Task: estimate the ML-r2SCAN result for CsCdInS<sub>3</sub> (Pc).
Answer: predicted energy band gap 2.35 eV

Q: What does ML-r2SCAN give for GeSi<sub>2</sub>O<sub>2</sub> (P2)?
A: The predicted energy band gap is 0.77 eV.